Learned estimates of DFT results for real and hypothetical materials (not first-principles results):

| compound | symmetry | functional | result |
|---|---|---|---|
| Ca2Rb2TeO6 | C2/m | ML-r²SCAN | optical permittivity ε_opt 3.0 |
| Hf2Sc9Si2Pt11 | P4/mbm | ML-r²SCAN | unscreened plasma frequency 3.6 eV |